# Surrogate-model predictions for materials that may not exist

According to ML-r2SCAN+rVV10, C11H10Cl2CuIN2S2 (P-1) has a mean electron mass of 6.8 electron masses. At the ML-r2SCAN+rVV10 level, TlRh3Br8 (Pmn21) shows a mean electron mass of 2.35 electron masses. According to ML-r2SCAN+U, Mn5Ge3Pb3W3O26 (P-3) has a mean electron mass of 2.03 electron masses. According to ML-r2SCAN, Ba3GeO5 (P-43m) has a mean electron mass of 0.42 electron masses. According to ML-r2SCAN, BaSc2F8 (C2/m) has a mean electron mass of 6.1 electron masses. According to ML-r2SCAN+U, YV5O10 (P1) has a mean electron mass of 7.5 electron masses. At the ML-r2SCAN level, RbLiZn2O3 (P42/mnm) shows a mean electron mass of 0.35 electron masses. According to ML-r2SCAN, Ge2Nb4O11S (Pc) has a mean electron mass of 2.71 electron masses. At the ML-r2SCAN level, SrLa2Ge2Se6 (Pnma) shows a mean electron mass of 0.59 electron masses. According to ML-r2SCAN+rVV10, without spin-orbit coupling, over all directions, CdIn4N4S (R3m) has a mean electron mass of 0.076 electron masses. According to ML-r2SCAN+rVV10, Cs6K3Ga5Bi2F34 (R-3m) has a mean electron mass of 2.54 electron masses. According to ML-r2SCAN+U, Sr4MnRe2O12 (R-3m) has a mean electron mass of 1.98 electron masses.